Learned estimates of DFT results for known or invented materials (not simulated directly):

Ti8In2Sb (space group C2/m) was studied in ML-r²SCAN, where its position of the lowest plasmon resonance equals 15.9 eV.

Al6Ir7Ga16 (space group Fm-3m) was studied in ML-r²SCAN, where its position of the lowest plasmon resonance equals 18.4 eV.